Machine-learning estimates, not calculations

compound; functional; remark; work of separation W_sep [J/m2]
P63/mmc Os(0001) on P63/mmc AuSn(10-11); surrogate r2SCAN+rVV10; -; 3.01
NbAu2(11-20)/LaAsTe(001); surrogate r2SCAN+rVV10; this method failed a lab check: work of separation; 1.94
Nb(110)/LaCuOS(102); surrogate r2SCAN+rVV10; this method failed a lab check: work of separation; 1.83
P63/mmc CuS(0001) on Pnma PdGe(111); surrogate r2SCAN+rVV10; -; 1.6
Au(110)/Pd3Te2(110); surrogate r2SCAN+rVV10; -; 1.9
TlInS2(0001)/YF3(101); surrogate r2SCAN+rVV10; -; 0.27
PrScO3(101)/Ba2MgWO6(100); surrogate r2SCAN+rVV10; -; 2.51
P-31m Ta2N(0001) on R-3c PrAlO3(0001); surrogate r2SCAN+rVV10; this method failed a lab check: work of separation; 2.24
PtSb(10-10)/BaNb4O6(001); surrogate r2SCAN+rVV10; -; 0.93
I41/amd Sn(101) on Fm-3m K2S(110); surrogate r2SCAN+rVV10; this method failed a lab check: work of separation; 0.7
TaP(001)/NbP(103); surrogate r2SCAN+rVV10; -; 4.87
Bi(01-12)/RbPrSe2(10-14); surrogate r2SCAN+rVV10; this method failed a lab check: work of separation; 0.48